According to ML-r²SCAN+rVV10, the hafnium nitride (001)–yttrium(0001) interface (remark: this method failed a lab check) has a work of separation of 2.45 J/m^2. At the ML-r2SCAN level, the Te impurity in Pt at T = 500 K shows a ΔG$_{seg}$ at grain boundaries of -0.78 eV. At the ML-r²SCAN+rVV10 level, C11H15N5Sn6 in P21 shows an effective mass of electrons of 1.93 m₀. At the ML-r²SCAN+rVV10 level, amorphous S$_{32}$Si$_{27}$Te$_{41}$ (remark: a learned potential made the glass) shows an energy of formation ΔE$_f$ of -0.27 eV atom⁻¹. According to ML-r²SCAN with HSE06 band edges, oxygen-site chlorine (ClO) in Nb$_3$LiO$_8$ in Cmcm (remark: further charges may be stable) has a trap level E$_t$ − E$_v$ (+/0) of 3.83 eV. According to ML-r²SCAN+rVV10 with HSE06 band edges, hexagonal molybdenum disulfide (0001) grown on silicon(100), lattice match 3 has a hole barrier from MoS$_2$ into Si of -0.16 eV. According to ML-r2SCAN, SnNb$_3$Ti$_4$ in Im-3m has a bulk elastic modulus of 135 GPa. At the ML-r2SCAN level, Co and Pd on each other's sites in Sc5In6Co3Sb3Pd3 in P-62m (charge: 0) shows an E$_f$ (close antisite pair) of 0.14 eV. According to ML-HSE06, amorphous Ge$_{32}$S$_{37}$Sb$_{10}$Te$_{21}$ (remark: a learned potential made the glass) has a predicted E$_{gap}$ (excl. tail states) of 1.83 eV. At the ML-r2SCAN level, Os$_5$B$_3$ in I4/mcm shows an α$_V$/3 at 300 K of 5.6 10⁻⁶/K. At the ML-r²SCAN+rVV10 with HSE06 band edges level, PtGeSe(010) grown on thorium(IV) phosphide (100) shows a hole barrier from PtGeSe into Th$_3$P$_4$ of -0.27 eV. According to ML-r2SCAN, Ru$_3$MnCu$_3$CaO$_{12}$ in R-3 has a G-modulus of 98 GPa. According to ML-r²SCAN+rVV10, the vanadium disilicide (0001)–silver(001) interface (remark: this method failed a lab check) has a work of separation of 2.10 J/m^2. At the ML-r2SCAN level, PtGa$_2$CdCaNa$_6$O$_9$ in P1 shows a predicted E$_g$ of 1.76 eV. At the ML-r²SCAN+rVV10 level, the sodium tantalate (001)–silver(111) interface (remark: this method failed a lab check) shows a work of separation of 0.59 J/m^2. According to ML-r²SCAN+rVV10, the (100) surface plane of Ru$_2$IrNb$_6$Be$_3$ in P4/mmm has an E$_{surf}$ of 2.73 J/m^2. At the ML-r²SCAN+rVV10 level, the (001) surface plane of In$_2$Ti$_8$Sb in C2/m shows an E$_{surf}$ of 1.64 J/m^2. At the ML-PBEsol level, Fe$_2$Al$_2$Tb$_2$BaSi$_4$ in P4mm shows a G-modulus of 54 GPa. According to ML-HSE06, CsV$_3$O$_{12}$Se$_2$ in P6$_3$ has a predicted E$_g$ of 3.92 eV. According to ML-HSE06 with spin–orbit coupling, the junction between Zn$_{0.5625}$Cd$_{0.4375}$Se and Zn$_{0.5625}$Cd$_{0.4375}$S$_{0.625}$Se$_{0.375}$ grown on GaAs(001) (remark: this method failed a lab check) has an electron barrier from Zn$_{0.5625}$Cd$_{0.4375}$Se into Zn$_{0.5625}$Cd$_{0.4375}$S$_{0.625}$Se$_{0.375}$ of 0.07 eV. At the ML-r2SCAN level, a-SiO$_2$/(Na,Ga)O$_x$/a-HfO$_2$ (Na:Ga = 75:25 in the interlayer) (remark: a learned potential made the glass; this method failed a lab check; the HfO2 is largely crystalline) shows a change in threshold voltage of -1.212 V. According to ML-HSE06 with spin-orbit coupling where it matters, averaged at 300 K, over all directions, ScMgNaTeSe$_2$ in P2$_1$ has an average hole effective mass (HSE06) of 0.57 m₀. According to ML-r2SCAN, Ga$_3$PdCa in I-4m2 has a plasma energy of 5.56 eV. According to ML-r²SCAN+rVV10, the iron diphosphide (101)/indium phosphide (110) interface (remark: this method failed a lab check) has a work of separation of 1.56 J/m^2.